Estimates, from a fitted model

Columns: ML-estimated heat of formation [eV/atom]; ML-estimated Debye temperature [K]; ML-estimated Young's modulus [GPa]
hexagonal F9 Rb3 Sc2 (space group P6_3/mmc, hexagonal) | -3.77 298 51
Ge0.0465Zr0.8835Se2 | -1.43 218 54
In3Pt5 (space group Pbam) | -0.51 230 150
Li2P3 (space group Fmmm) | -0.52 439 65
tetragonal Ce1 O1 S1 (space group P4/nmm, tetragonal) | -3.03 355 120
monoclinic Sb2S5 (antimonic sulfide) (space group P2_1/c, monoclinic) | -0.20 202 30
Bi2 Fe3 K4 P3 Se23 | -0.46 161 25
Ag2 Hf1 | -0.10 249 130
TbOF (space group R-3m) | -4.21 409 180
Si4N | -0.16 580 160
I8 Ta3 | -0.53 121 29
Na2 Ni1 | 0.12 214 19
Ag1 Na1 Se1 | -0.68 215 45
Ti5P3 | -1.22 476 210
Ca2 Cu1 N2 | -0.72 417 110
Ag1 Co1 | 0.25 279 120